{"compound": "Rb2Zn3Br8", "space_group": "C2/m", "method": "ML-r²SCAN+SOC", "spin-splitting parameter α of the valence band [eV Å]": 0.0000}
{"compound": "NaKMo3O10", "space_group": "P-1", "method": "ML-r²SCAN+SOC", "spin-splitting parameter α of the valence band [eV Å]": 0.0000}
{"compound": "SmAsP4", "space_group": "P21/c", "method": "ML-r²SCAN+SOC", "spin-splitting parameter α of the valence band [eV Å]": 0.0000}
{"compound": "Pb5Mo3Ti2O15", "space_group": "Cm", "method": "ML-r²SCAN+SOC", "spin-splitting parameter α of the valence band [eV Å]": 0.2058}
{"compound": "Cs2Ca(SO3)2", "space_group": "R-3m", "method": "ML-r²SCAN+SOC", "spin-splitting parameter α of the valence band [eV Å]": 0.0000}
{"compound": "Li4La3BiS8", "space_group": "R-3m", "method": "ML-r²SCAN+SOC", "spin-splitting parameter α of the valence band [eV Å]": 0.0000}
{"compound": "ordered K2RbLiLaI0.5Br6.5", "space_group": "C2/c", "method": "ML-r²SCAN+SOC", "spin-splitting parameter α of the valence band [eV Å]": 0.0000}
{"compound": "Ca3AlTa3N8", "space_group": "R-3m", "method": "ML-r²SCAN+SOC", "spin-splitting parameter α of the valence band [eV Å]": 0.0000}
{"compound": "SiGe2Se3O3", "space_group": "Fddd", "method": "ML-r²SCAN+SOC", "spin-splitting parameter α of the valence band [eV Å]": 0.0000}
{"compound": "Eu2SrBr6", "space_group": "C2/m", "method": "ML-r²SCAN+SOC", "spin-splitting parameter α of the valence band [eV Å]": 0.0000}
{"compound": "Cs2RbSiCl7", "space_group": "Cmmm", "method": "ML-r²SCAN+SOC", "spin-splitting parameter α of the valence band [eV Å]": 0.0000}
{"compound": "C9H6O8Pb2", "space_group": "P-1", "method": "ML-r²SCAN+SOC", "spin-splitting parameter α of the valence band [eV Å]": 0.0000}
{"compound": "SnTiO4", "space_group": "I41/a", "method": "ML-r²SCAN+SOC", "spin-splitting parameter α of the valence band [eV Å]": 0.0000}
{"compound": "RbNaZnSn", "space_group": "P21/m", "method": "ML-r²SCAN+SOC", "spin-splitting parameter α of the valence band [eV Å]": 0.0000}
{"compound": "SrEu2Ti3O10", "space_group": "Cmcm", "method": "ML-r²SCAN+SOC", "spin-splitting parameter α of the valence band [eV Å]": 0.0000}
{"compound": "N8H12Br2O", "space_group": "P-1", "method": "ML-r²SCAN+SOC", "spin-splitting parameter α of the valence band [eV Å]": 0.0000}
{"compound": "CuTaO2", "space_group": "P63/mmc", "method": "ML-r²SCAN+SOC", "spin-splitting parameter α of the valence band [eV Å]": 0.0000}
{"compound": "RaMg2Bi3As3Se15", "space_group": "Cc", "method": "ML-r²SCAN+SOC", "spin-splitting parameter α of the valence band [eV Å]": 0.2168}
{"compound": "BaSbF7", "space_group": "P-1", "method": "ML-r²SCAN+SOC", "spin-splitting parameter α of the valence band [eV Å]": 0.0000}
{"compound": "RbTlTeI6", "space_group": "C2221", "method": "ML-r²SCAN+SOC", "spin-splitting parameter α of the valence band [eV Å]": 0.2342}
{"compound": "Rb4AlCl3", "space_group": "Cmmm", "method": "ML-r²SCAN+SOC", "spin-splitting parameter α of the valence band [eV Å]": 0.0000}
{"compound": "AsSCl", "space_group": "P21/c", "method": "ML-r²SCAN+SOC", "spin-splitting parameter α of the valence band [eV Å]": 0.0000}
{"compound": "Ga2SnO4F2", "space_group": "Pnma", "method": "ML-r²SCAN+SOC", "spin-splitting parameter α of the valence band [eV Å]": 0.0000}
{"compound": "Tl2HgGe2Cl6", "space_group": "P-1", "method": "ML-r²SCAN+SOC", "spin-splitting parameter α of the valence band [eV Å]": 0.0000}